Estimated by a model fitted to DFT

zinc-blende ZnSe, Mo–Co complex (Mo_{Zn}–Co_{i})
functional: estimated HSE06
remark: shallow levels aren't counted
(+/0) defect level above the top of the valence band: 1.89 eV

wurtzite aluminium nitride in P63mc, Li–Mn complex (Li_{Al}–Mn_{Al})
functional: surrogate HSE06
remark: shallow levels aren't counted
(-/2-) defect level above the top of the valence band: 2.42 eV

2H-tungsten disulphide, Cd–Ga complex (Cd_{W}–Ga_{S})
functional: estimated HSE06
remark: shallow levels aren't counted
(-/2-) defect level above the top of the valence band: 0.96 eV

β-carborundum, Ge–Re complex (Ge_{Si}–Re_{Si})
functional: ML-predicted HSE06
remark: shallow levels aren't counted
(2+/+) defect level above the top of the valence band: 1 eV

zinc-blende SiGe, C–H complex (C_{i}–H_{i}), atomically ordered alloy
functional: ML-HSE06
pairing energy for Fermi level at the conduction band minimum (positive if bound): 1.34 eV

zinc-blende indium(III) phosphide in F-43m, Zn–C complex (Zn_{In}–C_{i})
functional: ML-HSE06
pairing energy for Zn_{In}^- + C_{i}^2+ ⇌ (Zn_{In}–C_{i})^+ (positive if bound): 1.4 eV

2H-molybdenum(IV) sulfide in P63/mmc, Ga–N complex (Ga_{Mo}–N_{S})
functional: ML-predicted HSE06
remark: shallow levels aren't counted
(2-/3-) defect level above the top of the valence band: 1.09 eV

β-gallia in C2/m, Se–vacancy pair moving on the O sublattice, q=0
functional: estimated r²SCAN
migration barrier: 3.66 eV